{"compound": "CuWSe4O10", "space_group": "I4122", "method": "ML-r²SCAN+rVV10", "predicted band gap [eV]": 0.61}
{"compound": "CeNi5", "space_group": "P6/mmm, no. 191", "method": "ML-r2SCAN meta-GGA", "shear modulus [GPa]": 71}
{"compound": "LiCa2AlO4(104) surface", "space_group": "Pmc21, no. 26", "method": "ML-r2SCAN meta-GGA", "surface energy [J/m2]": 1.20}
{"compound": "In0.1875Ga0.8125As0.3125P0.6875/GaAs0.375P0.625, pseudomorphic on In0.3125Ga0.6875P(001)", "method": "ML-HSE06 with spin–orbit coupling", "remark": "this method failed a lab check", "electron barrier from the first layer into the second [eV]": 0.03}
{"compound": "NiGaMo2O8", "space_group": "P1, no. 1", "method": "ML-r²SCAN+U and HSE06", "electronic permittivity": 5.53}
{"compound": "Hf2INO4", "space_group": "Pmma, no. 51", "method": "ML-r2SCAN meta-GGA", "shear modulus [GPa]": 54}
{"compound": "YInGa2S6", "space_group": "C2/c", "method": "ML-r²SCAN+rVV10", "predicted band gap [eV]": 1.64}
{"compound": "LaCuF6", "space_group": "R-3", "method": "ML-r²SCAN and HSE06", "electronic permittivity": 2.65}